Rough figures, taken from calculations and perturbed at random

We ran approximate HSE06 on a defect pair of Mg replacing Si and a H interstitial in 4H-carborundum and found that its binding energy (positive if they attract) (Fermi level at the valence band's top) is 0.99 eV.
When a defect pair of Al replacing Hf and Al replacing Hf in ferroelectric orthorhombic hafnium dioxide is calculated with approximate HSE06, the binding energy (positive if they attract) (Al_Hf(-1) + Al_Hf(-1) → Al_Hf–Al_Hf(-2)) is 0.42 eV.
We ran approximate HSE06 on a defect pair of Zn replacing In and a H interstitial in bixbyite indium sesquioxide (space group Ia-3) and found that its binding energy (positive if they attract) (Zn_In(0) + H_i(+1) → Zn_In–H_i(+1)) is 0.35 eV.
When Sb on Si's site next to Zn on Si's site in diamond cubic Si (space group Fd-3m) is calculated with approximate HSE06, the binding energy (positive if they attract) (between neutral defects) is 1.96 eV.
When S on O's site next to a vacancy of Si in α-quartz SiO2 (space group P3221) is calculated with approximate HSE06 (remark: S_O(+2) may not be converged; the host may rearrange around S_O(+2)), the binding energy (positive if they attract) (S_O(+2) + v_Si(0) → S_O–v_Si(+2)) is 12.87 eV.
We ran approximate HSE06 on a defect pair of In replacing Ga and Si replacing Ga in gallium(III) nitride and found that its binding energy (positive if they attract) (between neutral defects) is 0.13 eV.